Learned estimates of DFT results for known or invented materials (not simulated directly)

When Mo4TaBa5O9F21 [P1, #1] is calculated with ML-r2SCAN, the predicted VBM–CBM gap is 3.80 eV.

We ran ML-r2SCAN on In3O [R32] and found that its α_V/3 at 300 K is 19.1 ppm/°C.

When the (01-12) surface of SrZrO3 [R-3] (from the bulk band edges) is calculated with ML-r2SCAN, the ionization energy is 5.25 eV.

When Co2MgHf2Li (100) [I-43m, #217] is calculated with ML-r2SCAN, the surface formation energy is 1.52 J m⁻².

When Pd5AgCu7Zn7Ba2 [Pmm2, #25] is calculated with ML-r2SCAN, the bulk modulus B_0 is 88 GPa.

When Ti2V9Si2PdC4 [P63/mmc, #194] is calculated with ML-r2SCAN, the ΔE_f is -0.62 eV per atom.

When CaCuGeH2Se2O11 [P1] is calculated with ML-r²SCAN+U+rVV10, the bulk modulus B_0 is 66 GPa.

When Co4Y3Si4 (411) [I-43m, #217] is calculated with ML-r2SCAN, the WF is 3.70 eV.

We ran ML-r2SCAN on IrH8 (110) [I4/mmm, #139] and found that its WF is 4.00 eV.

We ran ML-r²SCAN+rVV10 with HSE06 band edges on the BN(0001) [P63/mmc]/BaMoO4(112) [I41/a] heterojunction and found that its band offset VBM(BN) − VBM(BaMoO4) is 1.57 eV.

When a-HfO2-SrO-WO3 (34 mol% SrO and 12 mol% WO3, balance HfO2) is calculated with ML-r²SCAN with HSE06's shift (remark: a learned potential made the glass; this method failed a lab check), the predicted E_Tauc is 4.58 eV.

We ran ML-r²SCANh on NbSP [P21/c] and found that its static dielectric constant ε_0 is 19.7.